Approximate values from a learned model (not calculations):

We ran ML-r2SCAN meta-GGA on Mo₉Al₂N₁₈ (space group P6̄2m) and found that its modulus of elasticity in tension is 403 GPa.